crystal; space group; method; energy of formation [eV/atom]
PtCoSr₃O₆; #15; ML-r²SCAN+U; -2.28
Ru₁₁Nb₁₈Te₃₁; #156; ML-r²SCAN+rVV10; -0.43
Hg₁₂Na; #204; ML-r²SCAN; -0.04
Ba2InGaNi2Ag5; C2/c; ML-r²SCAN; -0.18
Hf4Ti7WN12; C2/m; ML-r²SCAN; -1.74
IrNi₅V₂; #55; ML-r²SCAN; -0.22
C3H4Mo4Na2O7; C2/c; ML-r²SCAN+rVV10; -1.35
ZrGe4O10; C2; ML-HSE; -2.04